{"formula": "BeBi9Sb3Te18P2", "sg": "R3m", "xc": "ML-HSE06 with spin–orbit coupling", "hole mass [m_e]": 0.302}
{"formula": "triclinic NiH₂F₁₄P₂", "sg": "No. 2", "xc": "ML-r2SCAN+rVV10", "hole mass [m_e]": 25.0}
{"formula": "orthorhombic ZnBaPo₂", "sg": "No. 26", "xc": "ML-DFT (r2SCAN)", "hole mass [m_e]": 0.53}
{"formula": "cubic TcC₃O₃Br", "sg": "No. 217", "xc": "ML-r2SCAN+rVV10", "hole mass [m_e]": 19.3}
{"formula": "monoclinic AlZnSiN₃", "sg": "No. 4", "xc": "an ML model of a calculation of effective masses (r2SCAN on HSE06's structure, without spin-orbit coupling)", "avg. mh* [m_e]": 1.72}
{"formula": "monoclinic Bi₃Pb₅O₁₂", "sg": "No. 9", "xc": "ML-r2SCAN+U", "hole mass [m_e]": 5.1}
{"formula": "triclinic FeMnCu₂O₄", "sg": "No. 2", "xc": "ML-r2SCAN+U", "hole mass [m_e]": 3.8}
{"formula": "orthorhombic C₈H₆BrNO₂", "sg": "No. 19", "xc": "ML-r2SCAN+rVV10", "hole mass [m_e]": 7.5}
{"formula": "orthorhombic CuBaF₅", "sg": "No. 71", "xc": "ML-DFT (r2SCAN)", "hole mass [m_e]": 2.80}
{"formula": "monoclinic CaLi₂Br₄", "sg": "No. 12", "xc": "ML-r2SCAN+rVV10", "hole mass [m_e]": 1.84}
{"formula": "monoclinic PaYCa₂Sb₄", "sg": "No. 10", "xc": "ML-r2SCAN+rVV10", "hole mass [m_e]": 0.49}
{"formula": "triclinic C₁₈H₁₄N₂O₄S", "sg": "No. 2", "xc": "ML-r2SCAN+rVV10", "hole mass [m_e]": 9.7}